{"compound": "P31c Si3N4(10-10) on F-43m CdTe(111)A, fit 2", "method": "ML-r2SCAN+rVV10 with HSE06 band edges", "valence offset (film less substrate) [eV]": -1.38}
{"compound": "Lu₂Ge₂Te₅", "space_group": "P3̄m1", "method": "ML-r2SCAN and r2SCAN+rVV10", "electronic permittivity": 15.6}
{"compound": "lithium beryllium oxide Li₆BeO₄", "space_group": "P2/c", "method": "ML-r2SCAN", "electronic permittivity": 2.73}
{"compound": "manganese(III) carbonate", "space_group": "P1̄", "system": "(11̄2) slab", "method": "ML-r2SCAN", "ionization potential [eV]": 7.26}
{"compound": "SnCuO₄", "space_group": "P1̄", "system": "(100) slab, from the bulk band edges", "method": "ML-HSE06", "ionization potential [eV]": 8.11}
{"compound": "CuCo4FeS8", "space_group": "F-43m", "method": "ML-r2SCAN", "static permittivity": 16.8}
{"compound": "Cu₂₀In₆Mg₅Y₁₀Ge₉", "space_group": "P4̄m2", "method": "ML-r2SCAN", "shear modulus [GPa]": 54}
{"compound": "intermetallic Hf₂Zn₇Ce", "space_group": "P4̄m2", "method": "ML-r2SCAN", "shear modulus [GPa]": 45.4}
{"compound": "interface between CuPd(110) and C(111) (diamond type)", "method": "ML-r2SCAN+rVV10", "remark": "this method failed a lab check", "work of separation [J/m²]": 1.79}
{"compound": "KAsP₂O₈", "space_group": "P3̄", "method": "ML-r2SCAN", "estimated band gap [eV]": 4.20}
{"compound": "intermetallic Mg₂Ir₂Fe", "space_group": "Immm", "method": "ML-r2SCAN", "estimated band gap [eV]": 0.00}
{"compound": "Fm-3m Pt(110) on F-43m InP(100)", "method": "ML-r2SCAN+rVV10 with HSE06 band edges", "remark": "this method failed a lab check", "electron barrier [eV]": 0.60}
{"compound": "potassium barium cadmium telluride K₂BaCdTe₃", "space_group": "I4/m", "method": "ML-HSE06", "estimated band gap [eV]": 2.48}
{"compound": "C₁₄H₁₈N₃OAs", "space_group": "P3̄", "method": "ML-r2SCAN+rVV10", "hole mass [m_e]": 9.9}
{"compound": "a-Sb₉As₆Se₈₅", "method": "an ML model of a learned potential", "density [g/cm³]": 4.39}
{"compound": "amorphous 60TiO₂-26HfO₂-14WO₃ (mol%)", "method": "ML-r2SCAN+rVV10", "remark": "a learned potential made the glass", "Young's modulus [GPa]": 108}